ML estimates for real and hypothetical materials (not simulated directly).

ML-r²SCAN with hybrid band edges run on amorphous Zn₀.₈B₀.₂O₁.₁ on top of MoS₂ monolayer (remark: a learned potential made the glass; this method failed a lab check) finished: electron barrier = 1.06 eV
ML-r²SCAN with hybrid band edges run on amorphous Y₀.₆Al₀.₄O₁.₀₉N₀.₂₇ on top of GaN (remark: a learned potential made the glass; this method failed a lab check) finished: electron barrier = 1.45 eV
ML-r²SCAN with hybrid band edges run on amorphous Sr0.7In0.3O0.99N0.11 on Ge (remark: a learned potential made the glass; this method failed a lab check) finished: electron barrier = 0.84 eV
ML-r²SCAN with hybrid band edges run on amorphous Sc₀.₈Y₀.₂O₁.₅ on top of Ge (remark: a learned potential made the glass; this method failed a lab check) finished: electron barrier = 2.67 eV
ML-r²SCAN with hybrid band edges run on amorphous Nb0.7Ge0.3O2.35 on GaN (remark: a learned potential made the glass; this method failed a lab check) finished: electron barrier = 1.00 eV
ML-r²SCAN with hybrid band edges run on amorphous Al₀.₆Dy₀.₄O₀.₉₁N₀.₃₉ on top of SiGe (remark: a learned potential made the glass; this method failed a lab check; 4f levels left out) finished: electron barrier = 1.74 eV
ML-r²SCAN with hybrid band edges run on amorphous NbO₁.₈₂N₀.₄₅ on top of GaN (remark: a learned potential made the glass; this method failed a lab check) finished: electron barrier = 0.35 eV
ML-r²SCAN with hybrid band edges run on amorphous In₀.₆Y₀.₄O₀.₉₁N₀.₃₉ on top of GaP (remark: a learned potential made the glass; this method failed a lab check) finished: electron barrier = -1.02 eV
ML-r²SCAN with hybrid band edges run on amorphous Hf₀.₈Ga₀.₂O₁.₃₈N₀.₃₅ on top of 4H-SiC (remark: a learned potential made the glass; this method failed a lab check) finished: electron barrier = 0.36 eV
ML-r²SCAN with hybrid band edges run on amorphous Tm₂O₃ on top of 4H-SiC (remark: a learned potential made the glass; this method failed a lab check; 4f levels left out) finished: electron barrier = -0.08 eV
ML-r²SCAN with hybrid band edges run on amorphous Sc0.8Ti0.2O1.6 on SiGe3 (remark: a learned potential made the glass; this method failed a lab check) finished: electron barrier = 1.84 eV
ML-r²SCAN with hybrid band edges run on amorphous Al₀.₇P₀.₃Se₁.₈ on top of GaN (remark: a learned potential made the glass; this method failed a lab check) finished: electron barrier = 1.65 eV
ML-r²SCAN with hybrid band edges run on amorphous Hf₀.₈Sc₀.₂Se₁.₉ on top of InAs (remark: a learned potential made the glass; this method failed a lab check) finished: electron barrier = 2.26 eV
ML-r²SCAN with hybrid band edges run on amorphous TaO₂.₁₄N₀.₂₄ on top of InGaAs₂ (remark: a learned potential made the glass; this method failed a lab check) finished: electron barrier = 1.84 eV
ML-r²SCAN with hybrid band edges run on amorphous Zr0.9Ta0.1O2.05 on Si (remark: a learned potential made the glass; this method failed a lab check) finished: electron barrier = 1.03 eV
ML-r²SCAN with hybrid band edges run on amorphous Zr₀.₉Tm₀.₁O₁.₉₅ on top of GaN (remark: a learned potential made the glass; this method failed a lab check; 4f levels left out) finished: electron barrier = 1.33 eV
ML-r²SCAN with hybrid band edges run on amorphous B₂Ba₂O₅ on top of 4H-SiC (remark: a learned potential made the glass; this method failed a lab check) finished: electron barrier = 0.59 eV
ML-r²SCAN with hybrid band edges run on amorphous ScO₀.₉₁N₀.₃₉ on top of Ga₂AsP (remark: a learned potential made the glass; this method failed a lab check) finished: electron barrier = 0.98 eV
ML-r²SCAN with hybrid band edges run on amorphous Ge₀.₈Sc₀.₂O₁.₉ on top of 4H-SiC (remark: a learned potential made the glass; this method failed a lab check) finished: electron barrier = 0.14 eV
ML-r²SCAN with hybrid band edges run on amorphous AcTaO4 on 4H-SiC (remark: a learned potential made the glass; this method failed a lab check) finished: electron barrier = 0.40 eV
ML-r²SCAN with hybrid band edges run on amorphous BeZrO₃ on top of InAs (remark: a learned potential made the glass; this method failed a lab check) finished: electron barrier = 3.33 eV
ML-r²SCAN with hybrid band edges run on amorphous YO₀.₉₁N₀.₃₉ on top of Ga₂AsP (remark: a learned potential made the glass; this method failed a lab check) finished: electron barrier = 0.74 eV
ML-r²SCAN with hybrid band edges run on amorphous Si₀.₈Sc₀.₂O₁.₉ on top of MoS₂ monolayer (remark: a learned potential made the glass; this method failed a lab check) finished: electron barrier = 2.95 eV
ML-r²SCAN with hybrid band edges run on amorphous Sn₀.₆In₀.₄O₁.₈ on top of GaN (remark: a learned potential made the glass; this method failed a lab check) finished: electron barrier = -1.31 eV